Machine-learning estimates, not calculations

{"compound": "Pt₃Si(111̄)/TiO₂(101) (P4₂/mnm) interface", "method": "ML-estimated r2SCAN+rVV10", "remark": "this method failed a lab check: work of separation", "ideal work of separation (W_sep) [J/m^2]": 1.69}
{"compound": "Ccce AuSn4(001) on P63/mmc ZrNi3(10-10)", "method": "ML-estimated r2SCAN+rVV10", "ideal work of separation (W_sep) [J/m^2]": 2.69}
{"compound": "LaOBr(001)/RbPrSe₂(101̄1) interface", "method": "ML-estimated r2SCAN+rVV10", "ideal work of separation (W_sep) [J/m^2]": 0.2}
{"compound": "CuAu(101)/monoclinic Al₂O₃(100) interface", "method": "ML-estimated r2SCAN+rVV10", "remark": "this method failed a lab check: work of separation", "ideal work of separation (W_sep) [J/m^2]": 0.6}
{"compound": "Be(0001) bonded to LaPO₄(001)", "method": "ML-estimated r2SCAN+rVV10", "remark": "this method failed a lab check: a work of adhesion's change between two substrates", "separation work [J/m^2]": 0.66}
{"compound": "I4/mmm TiAl3(112) on R-3m Bi3Se4(0001)", "method": "ML-estimated r2SCAN+rVV10", "ideal work of separation (W_sep) [J/m^2]": 1.29}
{"compound": "BaTe(100)/Bi₂OS₂(001) interface", "method": "ML-estimated r2SCAN+rVV10", "ideal work of separation (W_sep) [J/m^2]": 0.37}
{"compound": "Al(111) bonded to MoC(101̄0)", "method": "ML-estimated r2SCAN+rVV10", "remark": "this method has passed no lab check, and failed one on pairs that react", "separation work [J/m^2]": 3.37}